Calculated results with some random noise added

With approximate r2SCAN, we obtain for mobile interstitial Ge carrying total charge 0 in ZnS [F-43m] (zinc-blende) a rate-limiting migration barrier (in all three dimensions) of 0.83 eV.

With approximate r2SCAN, we obtain for S(i) carrying total charge 0 in InP (zinc-blende) a hopping barrier for long-range diffusion (in all three dimensions) of 1.22 eV.

With approximate HSE06, we obtain for the 1NN complex of W occupying one Hf site with the Zr vacancy in HfZrO4 [Pc] (an ordered alloy) (remark: a level of W_Hf–v_Zr may be missing) a ε(-3/-4) referenced to the valence band edge of 4 eV.

With approximate r2SCAN, we obtain for Mg atom at an interstitial site [+2] in GaAs (zinc-blende) an activation energy for migration (in all three dimensions) of 0.85 eV.

Calculations on the Ga_Al-V_N complex in w-AlN with approximate HSE06 yield a binding energy (positive if they attract) (Ga_Al(0) + v_N(+2) → Ga_Al–v_N(+2)) of 0.34 eV.

Calculations on the C_Si-C_Si pair in zinc-blende SiC with approximate HSE06 yield a binding energy, neutral complex from neutral partners of 0.09 eV.

Calculations on interstitial K, q = +1 in C (diamond-cubic) with approximate HSE06 yield a rate-limiting migration barrier (in all three dimensions) of 2.61 eV.

With approximate r2SCAN, we obtain for the -2 state of Ti_Ga–V_Ga pair in β-Ga2O3 a hopping barrier for long-range diffusion (along [0 1 0]) of 2.16 eV.

With approximate r2SCAN, we obtain for diffusing H interstitials with charge +1 in Si (diamond-cubic) a migration barrier (in all three dimensions) of 1.19 eV.

With approximate HSE06, we obtain for Ge_int, q = +2 in InGaAs2 (ordered zinc-blende) a migration barrier (within the (0 0 1) plane) of 1.55 eV.

Calculations on interstitially diffusing Ru in the 0 charge state in WSe2 [P63/mmc] (bulk 2H, unpaired electrons: 2) with approximate HSE06 yield a long-range migration barrier (within the (0 0 1) plane) of 0.7 eV.

Calculations on the H interstitial immediately neighbouring the N_O substitutional defect in cubic Sc2O3 with approximate HSE06 yield a fixed-charge binding energy for N_O(-1) + H_i(+1) → N_O–H_i(0) of 1.68 eV.

With approximate HSE06, we obtain for O on S's site next to Re on Mo's site in 2H-MoS2 [P63/mmc] (remark: the donor level of Re_Mo is probably too deep) a binding energy (attraction positive) for O_S(0) + Re_Mo(+1) → O_S–Re_Mo(+1) of -0.16 eV.

With approximate HSE06, we obtain for a vacancy of Si next to a vacancy of Si in zinc-blende SiGe (an ordered alloy) (remark: v_Si–v_Si(0) can rearrange into a lower defect; v_Si–v_Si(-2) can rearrange into a lower defect; v_Si–v_Si can rearrange into a lower defect) a 0/-2 ionization level above the VBM of 0.15 eV.

With approximate HSE06, we obtain for an interstitial F atom and F substituting for O side by side in crystalline InGaZnO4, with Ga and Zn ordered in rows a transition level above valence band (+2/+1) of -0.03 eV.

Calculations on Mg occupying one B site and the N monovacancy on neighbouring sites in cubic BN with approximate HSE06 yield a ε(0/-1) above the valence band maximum of 4.57 eV.